Machine-learning estimates, not calculations

[ML-predicted r²SCAN+rVV10] Hf(0001) on ZrSi(210) (FeB structure) (remark: this method has passed no lab check, and failed one on pairs that react): work of separation = 3.7 J/m²
[ML-predicted r²SCAN+rVV10] tetragonal V₃B₂(110) on a cubic YZn(110) substrate: work of separation = 3.43 J/m²